formula & theory & remark & electron barrier from the first layer into the second [eV] \\
\hline
β-Al1.25In0.25Ga0.5O3/β-AlIn0.25Ga0.75O3 on β-Ga2O3(001) & an ML model of a dielectric-dependent hybrid+SOC & this method failed a lab check & -0.12 \\